Ba(110)/Pb-ended PbTiO$_3$(100) by ML-r2SCAN+rVV10 (remark: this method failed a lab check) -> interface separation energy 1.11 J m⁻²
Fe(110)/CaMoO$_4$(112) by ML-r2SCAN+rVV10 (remark: this method failed a lab check) -> interface separation energy 1.22 J m⁻²
CuAu(101)/Zr-ended Zr$_2$SnC(0001) by ML-r2SCAN+rVV10 (remark: this method failed a lab check) -> interface separation energy 3.95 J m⁻²
Sb(0001)/C-ended MoC(0001) by ML-r2SCAN+rVV10 (remark: this method failed a lab check) -> interface separation energy 1.80 J m⁻²
Ni(111) on Ti-ended Ti5Si3(0001) (Mn5Si3 structure) by ML-r2SCAN+rVV10 (remark: this method failed a lab check) -> interface separation energy 4.17 J m⁻²
Ni(111)/PbWO$_4$(101) by ML-r2SCAN+rVV10 (remark: this method failed a lab check) -> interface separation energy 0.81 J m⁻²
CoAl(110) on GaN(11−20) (wurtzite structure) by ML-r2SCAN+rVV10 (remark: this method failed a lab check) -> interface separation energy 2.13 J m⁻²
Ag(111)/Si$_2$N$_2$O(110) by ML-r2SCAN+rVV10 (remark: this method failed a lab check) -> interface separation energy 1.19 J m⁻²
CuAu(101)/RhSi(110) by ML-r2SCAN+rVV10 (remark: this method failed a lab check) -> interface separation energy 2.52 J m⁻²
Al(001)/C54-type TiSi$_2$(010) by ML-r2SCAN+rVV10 (remark: this method failed a lab check) -> interface separation energy 2.43 J m⁻²
Zn(0001)/WSi-ended W$_5$Si$_3$(110) by ML-r2SCAN+rVV10 (remark: this method failed a lab check) -> interface separation energy 2.87 J m⁻²
Al(111) on InTaO4(010) (wolframite structure) by ML-r2SCAN+rVV10 (remark: this method failed a lab check) -> interface separation energy 1.60 J m⁻²
NiAl(110)/ScB$_2$(10$\bar{1}$1) by ML-r2SCAN+rVV10 (remark: this method failed a lab check) -> interface separation energy 2.87 J m⁻²
Nb(110)/LaPO$_4$(001) by ML-r2SCAN+rVV10 (remark: this method failed a lab check) -> interface separation energy 1.20 J m⁻²
Rh(001)/VB(101) by ML-r2SCAN+rVV10 (remark: this method failed a lab check) -> interface separation energy 5.23 J m⁻²
RuAl(110)/TiSi-ended Ti$_5$Si$_3$(10$\bar{1}$1) by ML-r2SCAN+rVV10 (remark: this method failed a lab check) -> interface separation energy 3.92 J m⁻²
Pt(001)/Ga-ended Ti$_2$GaC(0001) by ML-r2SCAN+rVV10 (remark: this method failed a lab check) -> interface separation energy 4.77 J m⁻²
Bi(0001)/Hf-ended HfB$_2$(0001) by ML-r2SCAN+rVV10 (remark: this method failed a lab check) -> interface separation energy 1.73 J m⁻²
Co(0001)/RuB$_2$(110) by ML-r2SCAN+rVV10 (remark: this method failed a lab check) -> interface separation energy 4.26 J m⁻²
Ni(111)/TaN-ended Ta$_2$N(10$\bar{1}$1) by ML-r2SCAN+rVV10 (remark: this method failed a lab check) -> interface separation energy 3.41 J m⁻²
Bi(0001)/NiGe(210) by ML-r2SCAN+rVV10 (remark: this method failed a lab check) -> interface separation energy 0.93 J m⁻²
Ni(111)/V-ended VB$_2$(0001) by ML-r2SCAN+rVV10 (remark: this method failed a lab check) -> interface separation energy 5.49 J m⁻²
Ir(001)/Ti-ended Ti$_2$AlC(0001) by ML-r2SCAN+rVV10 (remark: this method failed a lab check) -> interface separation energy 6.59 J m⁻²
Al(001) on YB-ended YB2(11−21) (aluminium diboride structure) by ML-r2SCAN+rVV10 (remark: this method failed a lab check) -> interface separation energy 2.44 J m⁻²
AgMg(110)/Ti-ended TiB$_2$(0001) by ML-r2SCAN+rVV10 (remark: this method failed a lab check) -> interface separation energy 3.14 J m⁻²
Pt(111) on B-ended ScB2(11−21) (aluminium diboride structure) by ML-r2SCAN+rVV10 (remark: this method failed a lab check) -> interface separation energy 4.60 J m⁻²
Pd(001)/B-ended TaB$_2$(0001) by ML-r2SCAN+rVV10 (remark: this method failed a lab check) -> interface separation energy 4.14 J m⁻²
Cu(001)/MgCO$_3$(10$\bar{1}$4) by ML-r2SCAN+rVV10 (remark: this method failed a lab check) -> interface separation energy 0.53 J m⁻²
Pd(111) on MoO3(100) (molybdite structure) by ML-r2SCAN+rVV10 (remark: this method failed a lab check) -> interface separation energy 0.72 J m⁻²
Ag(111)/NaTaO$_3$(001) by ML-r2SCAN+rVV10 (remark: this method failed a lab check) -> interface separation energy 0.59 J m⁻²
Au(111)/B-ended ScB$_2$(11$\bar{2}$1) by ML-r2SCAN+rVV10 (remark: this method failed a lab check) -> interface separation energy 2.83 J m⁻²
Li(110) on TaN(10−11) (ε-TaN structure) by ML-r2SCAN+rVV10 (remark: this method failed a lab check) -> interface separation energy 2.32 J m⁻²